B2 Ga4 O9 (11-20) surface (P-3c1, no. 165) by ML-BEEF-vdW, on RPBE's structures → adsorption energy of CO by BEEF-vdW -0.63 eV
Al9 Nb3 Ti4 (101) surface (P4/mmm, no. 123) by ML-DFT-r2SCAN → adsorption energy of OH by r2SCAN -1.94 eV
Ge2 Hf3 (01-15) surface (R-3m, no. 166) by ML-DFT-r2SCAN → adsorption energy of N by r2SCAN -3.01 eV
Mo4 N5 Y1 (001) surface (Pbcm, no. 57) by an ML model of the study of adsorption in HSE06 (starting from r²SCAN's structures) → adsorption energy of Cl by HSE06 -2.28 eV
LiCuBe4 (F-43m), (111) surface by ML-RPBE → adsorption energy of C by RPBE 1.97 eV
AlCr2Te4 (P-3m1), (01-11) surface by an ML model of the study of adsorption in HSE06 (starting from r²SCAN+rVV10's structures) → adsorption energy of O by HSE06 0.18 eV
Ge2 Ti3 (013) surface (Immm, no. 71) by ML-DFT-r2SCAN → adsorption energy of S by r2SCAN -3.43 eV
Li2 N6 Ti5 (10-14) surface (R-3m, no. 166) by ML-RPBE → adsorption energy of OH by RPBE -1.07 eV